crystal, method, remark, n-type Schottky barrier height [eV]
PtTe2 monolayer/RuAl(110) interface, ML-r2SCAN+rVV10 with HSE06 band edges, this method failed a lab check, 0.96
Sb2Te3 monolayer/NiSi2(111) interface, ML-r2SCAN+rVV10 with HSE06 band edges, this method failed a lab check, -0.16
ZrS2 monolayer/TiC(100) interface, ML-r2SCAN+rVV10 with HSE06 band edges, this method failed a lab check, 0.30
monolayer ZrNCl on In(001), ML-r2SCAN+rVV10 with HSE06 band edges, this method failed a lab check, 0.18
HfS2 monolayer/Al(111) interface, ML-r2SCAN+rVV10 with HSE06 band edges, this method failed a lab check, 0.28
GaSe monolayer/HfSiS interface, ML-r2SCAN+rVV10 with HSE06 band edges, this method failed a lab check, 1.40
Bi2Se3 monolayer/VS2 interface, ML-r2SCAN+rVV10 with HSE06 band edges, this method failed a lab check, 0.09
MoS2 monolayer/Pd(100) interface, ML-r2SCAN+rVV10 with HSE06 band edges, this method failed a lab check, 0.94
WSSe monolayer (S side down)/PdBi2 interface, ML-r2SCAN+rVV10 with HSE06 band edges, this method failed a lab check, 0.26
WSi2N4 monolayer/RuAl(110) interface, ML-r2SCAN+rVV10 with HSE06 band edges, this method failed a lab check, 1.25
MoTe2 monolayer/Ta2Se interface, ML-r2SCAN+rVV10 with HSE06 band edges, this method failed a lab check, 0.30
monolayer MoTe2 on ZrTe2, ML-r2SCAN+rVV10 with HSE06 band edges, this method failed a lab check, 1.17